Estimated by a model fitted to DFT

Compound, Space group, System, Functional, Result
bixbyite In2O3, Ia-3, Cd substituting for In next to Mg replacing an In atom, ML-HSE06, fixed-charge binding energy (q = -1) 0.32 eV
θ-Al2O3, C2/m, nearest-neighbour configuration of an empty O lattice site and the Ta-on-Al substitution, ML-predicted HSE06, binding energy (positive if they attract) (Ta_Al(+2) + v_O(+2) → Ta_Al–v_O(+4)) -1.75 eV
HfO2, Pca21, 1NN complex of a single Ag atom replacing Hf with Ti at a site normally held by Hf, ML-estimated HSE06, stabilization energy of the pair in Ag_Hf(-3) + Ti_Hf(0) → Ag_Hf–Ti_Hf(-3) 0.38 eV
4H-SiC, -, Bi_Si substitution next to interstitial potassium, ML-estimated HSE06, stabilization energy of the pair in Bi_Si(-1) + K_i(+1) → Bi_Si–K_i(0) 0.73 eV